* Ba-Nb-Cu-Sn compound Ba$_{6}$Nb$_{13}$Cu$_{6}$Sn$_{6}$ (C2/m, #12): ML-r²SCAN plasma frequency 1.79 eV
* Ru-Pd-Sn compound RuPd$_{2}$Sn$_{4}$ (R$\bar{3}$m, #166): ML-r²SCAN plasma frequency 5.30 eV